Machine-learning estimates, not calculations

MgBe2N2(0001) covered by Ir2Si(001)
functional: ML-r²SCAN+rVV10
remark: this method failed a lab check: work of separation
W_sep: 1.54 J/m²

P63/mmc Pr(0001) on P42/mnm GeO2(100)
functional: ML-r²SCAN+rVV10
remark: this method failed a lab check: work of separation
W_sep: 3.08 J/m²

I4/mmm ZrAl3(001) on P-3m1 SnSe2(0001)
functional: ML-r²SCAN+rVV10
remark: this method failed a lab check: work of separation
W_sep: 1.93 J/m²

ZnO(0001)B covered by IrGe4(0001)
functional: ML-r²SCAN+rVV10
remark: this method failed a lab check: work of separation
W_sep: 2.04 J/m²

P4/mmm CoPt(100) on Pnma CaTiO3(100)
functional: ML-r²SCAN+rVV10
remark: this method failed a lab check: work of separation
W_sep: 1.75 J/m²

P4/mmm PdHg(101) on C2/m Y2Si2O7(010)
functional: ML-r²SCAN+rVV10
remark: this method failed a lab check: work of separation
W_sep: 0.79 J/m²

MgTiO3(01-12) covered by ZrW2(110)
functional: ML-r²SCAN+rVV10
remark: this method failed a lab check: work of separation
W_sep: 2.34 J/m²

CaS(100) covered by Ta3N5(001)
functional: ML-r²SCAN+rVV10
W_sep: 1.12 J/m²

KErS2(10-14) covered by Ti5Te4(110)
functional: ML-r²SCAN+rVV10
remark: this method failed a lab check: work of separation
W_sep: 0.49 J/m²

monoclinic BiVO4(010) covered by ZrW2(100)
functional: ML-r²SCAN+rVV10
remark: this method failed a lab check: work of separation
W_sep: 2.57 J/m²

KCuO2(010) covered by Nd2O3(0001)
functional: ML-r²SCAN+rVV10
W_sep: 0.58 J/m²

Ti2O3(11-20) covered by TaMoN(001)
functional: ML-r²SCAN+rVV10
W_sep: 1.96 J/m²